# Output of a DFT surrogate (not first-principles results)

ML-r²SCAN predicts that trigonal Zr2HfBa3O9 in P-3m1 has a stabilisation energy of the hole polaron of 294 meV.